Predictions of a model fitted to DFT for known or invented materials (not simulated directly).

Al3Ga on amorphous HfO2 by ML-r2SCAN meta-GGA (remark: a learned potential made the glass) → unrelaxed work of separation 1.98 J/m²
Sc2Cd2GaCuTe7 (P-1) by ML-r2SCAN meta-GGA → shear modulus 16.6 GPa
Au(111) bonded to lithium metasilicate-type Li2SiO3(100) by ML-r2SCAN+rVV10 with HSE06 band edges → electron barrier 4.54 eV
Sc3VC (scandium vanadium carbide) (C2/m) by ML-r2SCAN meta-GGA → plasma frequency 1.44 eV